A fitted model's guesses for possibly hypothetical materials (not simulated directly).

- Sr6Ag5Zn [Cmmm, no. 65], neutral V_Zn, Zn-rich conditions: ML-DFT-r2SCAN formation energy E_f 0.40 eV
- LaZrBi [I4/mmm]: ML-DFT-r2SCAN bare plasma frequency ωpl 2.96 eV
- NaCa3MgGaSi4O14 [P1, no. 1]: ML-r2SCAN+U (remark: without LO-TO splitting) highest phonon wavenumber at q = 0 (without LO–TO splitting) 1050 cm^-1
- Ti3Ni4As4 [I-42m], interstitial H, in the growth that favours it most: ML-r2SCAN with HSE06 band edges (remark: further charges may be stable) defect formation energy at mid-gap 1.35 eV